Within ML-DFT (r2SCAN), As2 Dy1 Pd2 (space group I4/mmm) is found to have an absorptive part of the interband relative permittivity at 1 eV of 31.0.

Within ML-DFT (r2SCAN), Ti$_4$IrAl (space group C2/m) is found to have an absorptive part of the interband relative permittivity at 1 eV of 36.7.